Properties predicted by machine learning for materials that may not exist (not simulated directly)

1. CaScAsF2 (P3m1): ML-r2SCAN hole mass 0.86 m0
2. trichloroethane (No. 62): ML-r2SCAN+rVV10 hole mass 4.7 m0
3. VSn(GeO4)2 (No. 148): ML-r2SCAN hole mass 11.4 m0
4. NaGaN2 (Pmmm): ML-r2SCAN hole mass 0.83 m0
5. sodium bromate (No. 198): ML-r2SCAN hole mass 10.6 m0
6. RbBrCl2 (No. 166): ML-r2SCAN+rVV10 hole mass 2.42 m0
7. MgFe6Ge2O2F16 (No. 194): ML-r2SCAN+U hole mass 45 m0
8. Sr3B2P2Se6F15 (No. 139): ML-r2SCAN+rVV10 hole mass 1.98 m0
9. Ca3PbO (No. 221): ML-r2SCAN hole mass 0.125 m0
10. BeFeB2SeS5 (No. 2): ML-r2SCAN+rVV10 hole mass 2.04 m0
11. Tl2Mg2(P2O7)F2 (No. 60): ML-r2SCAN+U hole mass 3.11 m0
12. zinc dioxide (No. 205): ML-r2SCAN hole mass 1.18 m0
13. palladium disulfide (No. 14): ML-r2SCAN+rVV10 hole mass 0.88 m0
14. BaZnAs2O5 (No. 2): ML-r2SCAN hole mass 4.4 m0
15. Sr2NiUO6 (No. 14): ML-r2SCAN hole mass 2.46 m0
16. K2SrTe4O14·2H2O (No. 2): ML-r2SCAN hole mass 16.2 m0
17. BaCaS2 (P63/mmc): ML-r2SCAN hole mass 0.93 m0
18. C7H5O2I (No. 2): ML-r2SCAN+rVV10 hole mass 4.5 m0
19. Rb2LiGaAs2 (No. 72): ML-r2SCAN+rVV10 hole mass 0.91 m0
20. C17Cl13FO2 (No. 2): ML-r2SCAN+rVV10 hole mass 8.1 m0
21. C15H19ClO3S (P-1): ML-r2SCAN+rVV10 hole mass 12.6 m0
22. Sr8Mg4P3Cl15 (No. 7): ML-r2SCAN+rVV10 hole mass 2.24 m0
23. Na4SrV4Ni6Ag2O20 (No. 2): ML-r2SCAN+U hole mass 7.5 m0
24. Sr3Mg2CdF12 (No. 44): ML-r2SCAN hole mass 13.7 m0